These calculated values have been blurred a little, so none is exact

Formula & Symmetry & System & Functional & Result \\
\hline
polar orthorhombic HfO2 & Pca21 & La substituting for Hf paired with the O vacancy & approximate HSE06 & energy released by the reaction La_Hf(-1) + v_O(+2) → La_Hf–v_O(+1) 1.71 eV \\
Hf0.5Zr0.5O2 in hafnia's polar orthorhombic form, with Hf and Zr in alternate (001) planes & - & C on O's site next to W on Hf's site & approximate HSE06 & binding energy associated with C_O(-2) + W_Hf(0) → C_O–W_Hf(-2) 0.24 eV \\
θ-Al2O3 & C2/m & nearest-neighbour pair of the V_O defect and Hf on the Al sublattice & approximate HSE06 & binding energy in the neutral charge state 1.29 eV \\